{"compound": "LaGdAl2WO9", "space_group": "R3", "method": "ML-r2SCAN", "largest thin-film piezoelectric coefficient e31,f [C/m²]": 1.2}
{"compound": "monoclinic As3At2Au3Pd", "space_group": "C2, no. 5", "method": "ML-r2SCAN", "largest thin-film piezoelectric coefficient e31,f [C/m²]": 0.23}
{"compound": "HfZrIr2Sb2", "space_group": "Pm", "method": "ML-r2SCAN+rVV10 and r2SCAN", "largest thin-film piezoelectric coefficient e31,f [C/m²]": 0.22}
{"compound": "monoclinic CaS7Si2Zr", "space_group": "C2, no. 5", "method": "ML-r2SCAN", "largest thin-film piezoelectric coefficient e31,f [C/m²]": 0.7}
{"compound": "orthorhombic Al2Ge3O9S2Sr2", "space_group": "C222, no. 21", "method": "ML-r2SCAN", "largest thin-film piezoelectric coefficient e31,f [C/m²]": 0.4}
{"compound": "monoclinic In2MnO2Se2", "space_group": "Cm, no. 8", "method": "ML-r2SCAN and PBEsol+U", "largest thin-film piezoelectric coefficient e31,f [C/m²]": 0.5}
{"compound": "orthorhombic GeLiNdS4", "space_group": "P21212, no. 18", "method": "ML-r2SCAN+rVV10 and r2SCAN", "largest thin-film piezoelectric coefficient e31,f [C/m²]": 0.18}
{"compound": "Y4Zr3O12", "space_group": "P1", "method": "ML-r2SCAN", "largest thin-film piezoelectric coefficient e31,f [C/m²]": 0.7}
{"compound": "orthorhombic Ca3Co2O7 (calcium cobalt oxide)", "space_group": "Cmc21, no. 36", "method": "ML-r2SCAN+U and HSE06", "largest thin-film piezoelectric coefficient e31,f [C/m²]": 0.5}
{"compound": "rhombohedral P2Se6Si", "space_group": "R3, no. 146", "method": "ML-r2SCAN+rVV10 and r2SCAN", "largest thin-film piezoelectric coefficient e31,f [C/m²]": 0.19}
{"compound": "Zn2SeTe", "space_group": "R3m", "method": "ML-r2SCAN", "largest thin-film piezoelectric coefficient e31,f [C/m²]": 0.04}
{"compound": "orthorhombic Zn3CrAs4 (zinc chromium arsenide)", "space_group": "Pmn21, no. 31", "method": "ML-r2SCAN", "largest thin-film piezoelectric coefficient e31,f [C/m²]": 0.18}
{"compound": "trigonal TlBaVS4 (thallium barium vanadium sulfide)", "space_group": "P3m1, no. 156", "method": "ML-r2SCAN+rVV10 and r2SCAN", "largest thin-film piezoelectric coefficient e31,f [C/m²]": 0.4}
{"compound": "trigonal Al3Ca3O14PaSi2", "space_group": "P321, no. 150", "method": "ML-r2SCAN", "largest thin-film piezoelectric coefficient e31,f [C/m²]": 0.8}
{"compound": "orthorhombic BeOTeZn", "space_group": "Pmn21, no. 31", "method": "ML-r2SCAN", "largest thin-film piezoelectric coefficient e31,f [C/m²]": 0.25}
{"compound": "P2O5", "space_group": "Cm", "method": "ML-r2SCAN", "largest thin-film piezoelectric coefficient e31,f [C/m²]": 0.4}
{"compound": "YSeF", "space_group": "P-6m2", "method": "ML-r2SCAN", "largest thin-film piezoelectric coefficient e31,f [C/m²]": 0.9}
{"compound": "AgGeSi", "space_group": "C2", "method": "ML-r2SCAN", "largest thin-film piezoelectric coefficient e31,f [C/m²]": 0.31}
{"compound": "triclinic BaHf15O31 (barium hafnium oxide)", "space_group": "P1, no. 1", "method": "ML-r2SCAN", "largest thin-film piezoelectric coefficient e31,f [C/m²]": 0.9}
{"compound": "monoclinic Ca2HgTe3 (calcium mercury telluride)", "space_group": "Cc, no. 9", "method": "ML-r2SCAN+rVV10 and r2SCAN", "largest thin-film piezoelectric coefficient e31,f [C/m²]": 0.4}
{"compound": "SnF2", "space_group": "I4mm", "method": "ML-r2SCAN", "largest thin-film piezoelectric coefficient e31,f [C/m²]": 1.0}
{"compound": "monoclinic Ba5O10Se2", "space_group": "Cc, no. 9", "method": "ML-r2SCAN+U and PBEsol+U", "largest thin-film piezoelectric coefficient e31,f [C/m²]": 0.7}
{"compound": "Na2CdSi2GeSe7S", "space_group": "P1", "method": "ML-r2SCAN+rVV10 and r2SCAN", "largest thin-film piezoelectric coefficient e31,f [C/m²]": 0.30}
{"compound": "cubic Ca4O12SSc6", "space_group": "I-43m, no. 217", "method": "ML-r2SCAN", "largest thin-film piezoelectric coefficient e31,f [C/m²]": 0.7}